A fitted model's guesses for known or invented materials.

Calculations on Cu3Ta2Mg5As3O18 (C2) with ML-DFT-HSE06 yield an estimated band gap of 2.9 eV.
Calculations on Cd2SrCs2S4 (C2/m) with ML-DFT-HSE06 yield an estimated band gap of 2.9 eV.
With ML-DFT-HSE06, we obtain for Bi2As2O5S (P4/nnc) an estimated band gap of 2.0 eV.
Calculations on VEr3I6 (P2/m) with ML-DFT-HSE06 (remark: 4f levels left out) yield an estimated band gap of 1.0 eV.
Calculations on Rh3SnAg3Nb3Mg3 (F-43m) with ML-DFT-HSE06 yield an estimated band gap of 0.0 eV.
With ML-DFT-HSE06, we obtain for Sr2KGe3SbO (C2/m) an estimated band gap of 1.0 eV.
With ML-DFT-HSE06, we obtain for normal spinel lithium tetrachlorozincate an estimated band gap of 5.7 eV.
Calculations on C28H32GeN10O8 (P-1) with ML-DFT-HSE06 yield an estimated band gap of 3.6 eV.